ML-r2SCAN predicts that Mg4Pd5Si4 (No. 87) has a volume-specific absorption cross-section σ_abs/V of a small sphere in H₂O (400–700 nm) of 19 μm²/μm³.